Estimates for ideal, clean interfaces

At the surrogate r2SCAN+rVV10 level, Pnma IrGe(001) deposited on Fd-3m LaNi$_{2}$(111) shows a work per unit area to separate the interface into two free surfaces of 3.16 J/m². According to surrogate r2SCAN+rVV10, P6$_{3}$/mmc Ho(0001) deposited on C2/m Pt$_{3}$Si(110) has a work per unit area to separate the interface into two free surfaces of 4.4 J/m². At the surrogate r2SCAN+rVV10 level, Pa-3 RuS2(100) on Pnma GeS(100) shows a work per unit area to separate the interface into two free surfaces of 0.53 J/m². According to surrogate r2SCAN+rVV10, Ag(001) on Mo-terminated cubic perovskite-type SrMoO$_{3}$(001) (remark: this method has passed no lab check, and failed one on pairs that react) has a reversible work per unit area to separate the interface into two free surfaces of 1.27 J/m². According to surrogate r2SCAN+rVV10, Pm-3m TbZn(111) deposited on R3m MoS$_{2}$(0001) (remark: this method failed a lab check: work of separation) has a work per unit area to separate the interface into two free surfaces of 2.13 J/m². At the surrogate r2SCAN+rVV10 level, I4$_{1}$/amd Sn(101) deposited on C2/m NbAs$_{2}$(001) shows a work per unit area to separate the interface into two free surfaces of 2.05 J/m². At the surrogate r2SCAN+rVV10 level, Fm-3m Ni(100) deposited on P6$_{3}$/mmc Ti$_{2}$AlN(0001) shows a work per unit area to separate the interface into two free surfaces of 5.53 J/m². At the surrogate r2SCAN+rVV10 level, P-6m2 ZrTe(10-11) deposited on Cmc2$_{1}$ Rb$_{2}$S$_{3}$(100) (remark: this method failed a lab check: work of separation) shows a work per unit area to separate the interface into two free surfaces of 2.14 J/m². According to surrogate r2SCAN+rVV10, Fm-3m NaCl(100) on Fm-3m BaTe(100) has a work per unit area to separate the interface into two free surfaces of 0.27 J/m². According to surrogate r2SCAN+rVV10, Fm-3m RbCl(100) deposited on Fd-3m Y$_{2}$Ti$_{2}$O$_{7}$(100) has a work per unit area to separate the interface into two free surfaces of 0.56 J/m². According to surrogate r2SCAN+rVV10, P6$_{3}$/mmc SrIn$_{2}$P$_{2}$(0001) deposited on P-3m1 SnS$_{2}$(0001) has a work per unit area to separate the interface into two free surfaces of 0.75 J/m². According to surrogate r2SCAN+rVV10, Pm-3m Po(100) deposited on Pm-3m ZrIr$_{3}$(110) has a work per unit area to separate the interface into two free surfaces of 2.92 J/m². According to surrogate r2SCAN+rVV10, Pm-3n V$_{3}$Ge(111) deposited on Pnnm RuSb$_{2}$(010) (remark: this method failed a lab check: work of separation) has a work per unit area to separate the interface into two free surfaces of 3.14 J/m². According to surrogate r2SCAN+rVV10, P41212 TeO2(100) on R-3m KLaO2(10-14) has a work per unit area to separate the interface into two free surfaces of 0.73 J/m². According to surrogate r2SCAN+rVV10, I-42d ZnCN2(110) on Fm-3m HgF2(110) has a work per unit area to separate the interface into two free surfaces of 0.85 J/m². According to surrogate r2SCAN+rVV10, Na(110) on Sr-terminated cubic perovskite-type SrMoO$_{3}$(001) (remark: this method has passed no lab check, and failed one on pairs that react) has a reversible work per unit area to separate the interface into two free surfaces of 0.55 J/m². At the surrogate r2SCAN+rVV10 level, Fd-3m ScNi$_{2}$(100) deposited on Pnnm RuSb$_{2}$(101) (remark: this method failed a lab check: work of separation) shows a work per unit area to separate the interface into two free surfaces of 3.2 J/m². According to surrogate r2SCAN+rVV10, P6$_{3}$/mmc Be(0001) deposited on Fm-3m K$_{2}$PdCl$_{6}$(111) (remark: this method failed a lab check: work of separation) has a work per unit area to separate the interface into two free surfaces of 0.72 J/m². According to surrogate r2SCAN+rVV10, Sb(0001) on BeAl2O4(101) (olivine structure) (remark: this method failed a lab check: a work of adhesion's change between two substrates) has a reversible work per unit area to separate the interface into two free surfaces of 0.39 J/m². At the surrogate r2SCAN+rVV10 level, P6$_{3}$/mmc Co(10-11) deposited on Fm-3m MgO(100) (remark: this method failed a lab check: work of separation) shows a work per unit area to separate the interface into two free surfaces of 0.9 J/m². According to surrogate r2SCAN+rVV10, Pnma PtSi(101) deposited on P6$_{3}$/mmc Ta$_{3}$AlC$_{2}$(0001) has a work per unit area to separate the interface into two free surfaces of 4.25 J/m². At the surrogate r2SCAN+rVV10 level, Fm-3m TbN(100) deposited on I4/mmm BaO$_{2}$(001) shows a work per unit area to separate the interface into two free surfaces of 1.22 J/m². At the surrogate r2SCAN+rVV10 level, Ibam V6Si5(011) on P63/mmc Ti2GaN(10-10) shows a work per unit area to separate the interface into two free surfaces of 2.19 J/m². According to surrogate r2SCAN+rVV10, Fm-3m NaI(100) deposited on P6$_{3}$/mmc BN(0001) has a work per unit area to separate the interface into two free surfaces of 0.24 J/m². According to surrogate r2SCAN+rVV10, Fd-3m LaRu2(100) on Fddd RuAl2(001) (remark: this method failed a lab check: work of separation) has a work per unit area to separate the interface into two free surfaces of 3.02 J/m². At the surrogate r2SCAN+rVV10 level, F-43m AlSb(100) deposited on R-3m CuRhO$_{2}$(01-12) shows a work per unit area to separate the interface into two free surfaces of 2.03 J/m². At the surrogate r2SCAN+rVV10 level, Im-3m Ta(100) deposited on P-3m1 SnSe$_{2}$(0001) (remark: this method failed a lab check: work of separation) shows a work per unit area to separate the interface into two free surfaces of 3.87 J/m². According to surrogate r2SCAN+rVV10, I4/mmm Hf$_{3}$Te$_{2}$(001) deposited on Fm-3m ScSe(100) has a work per unit area to separate the interface into two free surfaces of 0.71 J/m². According to surrogate r2SCAN+rVV10, R-3 La$_{4}$Ti$_{3}$O$_{12}$(10-14) deposited on C2/c BiO$_{2}$(100) has a work per unit area to separate the interface into two free surfaces of 1.27 J/m². At the surrogate r2SCAN+rVV10 level, Cmcm ScGe(111) deposited on I4$_{1}$/amd Mo$_{2}$N(001) shows a work per unit area to separate the interface into two free surfaces of 2.75 J/m². At the surrogate r2SCAN+rVV10 level, I4/mcm CoSn2(100) on P63/mmc CrSb(10-10) shows a work per unit area to separate the interface into two free surfaces of 1.2 J/m². According to surrogate r2SCAN+rVV10, C2/m TaSb2(20-1) on C2/c Pd5B2(100) has a work per unit area to separate the interface into two free surfaces of 2.37 J/m².